1. Zr3TaRu4 in R-3m: ML-r2SCAN elastic stiffness constant C$_{11}$ 333 GPa
2. Th$_2$Nb$_2$GaSi$_2$N$_3$ in Cmc2$_1$: ML-r2SCAN elastic stiffness constant C$_{11}$ 284 GPa
3. Ti$_4$FeCu$_3$ in P4/mmm: ML-r2SCAN elastic stiffness constant C$_{11}$ 196 GPa
4. SrSnSi in Pnma: ML-r2SCAN+rVV10 elastic stiffness constant C$_{11}$ 68 GPa
5. Hf$_2$AgRu$_{10}$Rh$_3$ in P2: ML-r2SCAN elastic stiffness constant C$_{11}$ 445 GPa
6. YMnNb$_2$GeMoPt$_2$ in P4mm: ML-r2SCAN elastic stiffness constant C$_{11}$ 248 GPa
7. V$_2$Ni$_3$Pt in Cmcm: ML-r2SCAN elastic stiffness constant C$_{11}$ 344 GPa
8. FeRhWO$_6$ in P4$_2$nm: ML-r2SCAN+U elastic stiffness constant C$_{11}$ 281 GPa